Formula	Space group	Theory	Resistivity times mean free path along best axis [×10⁻¹⁶ Ω m²]
Eu1 Ni1 Si2	Cmcm	ML-DFT-r2SCAN	14.8
As8 Cu3 Zr4	P4̄m2	ML-DFT-r2SCAN	16.0
Mo1 Sb1 Se3 Tl3	Immm	ML-r2SCAN+rVV10	82
Sb1 Te1 Th1	P4/nmm	ML-r2SCAN+rVV10	15.3
Mo6 Pr1 S8	R3̄	ML-DFT-r2SCAN	29.3
ScZr2Pt	Pmma	ML-DFT-r2SCAN	12.6
ZrCo2Ge2	I4/mmm	ML-DFT-r2SCAN	11.7
Fe1 Ge2 Ni1 Sc1	I4̄m2	ML-DFT-r2SCAN	19.0
H6 La1 Pd3	P4/m	ML-DFT-r2SCAN	15.6
Ca3RuMg	P-1	ML-DFT-r2SCAN	21.4
Mn2 Pd1 S4	C2/m	ML-DFT-r2SCAN	24.3
Ir8AuB5	C2/m	ML-DFT-r2SCAN	10.3
Ag6 Mg5 Zn1	P6₃mc	ML-DFT-r2SCAN	10.5
Si5Ni2	I4/mmm	ML-DFT-r2SCAN	12.0
Sr2GeAlSe5	P4/mmm	ML-r2SCAN+rVV10	32.1
Ti2Zn3Pt4	C2/m	ML-DFT-r2SCAN	14.7
Al3 Ba3 Bi8 Ni3	I4/mmm	ML-r2SCAN+rVV10	18.2
Cr1 Ir1 Ru2	Ama2	ML-DFT-r2SCAN	8.2
Hf1 Pt2	P6/mmm	ML-DFT-r2SCAN	9.0
Ge1 In2 Te1	Pm	ML-r2SCAN+rVV10	377
Zn10Co4Cu6Bi5	P4/mbm	ML-DFT-r2SCAN	20.6
Ca1 Ni14 Y3	I4/mmm	ML-DFT-r2SCAN	15.1
InGa4Co9Mo8	P4/mmm	ML-DFT-r2SCAN	14.7
Au1 Nb3 Ta6	P2₁/m	ML-DFT-r2SCAN	12.6